Rough figures, taken from calculations and perturbed at random

Calculations on Sr on Hf's site next to Sr on Hf's site in HfO2 in Pca21 with approximate HSE06 yield an acceptor ionization energy (0/-) of 0.83 eV.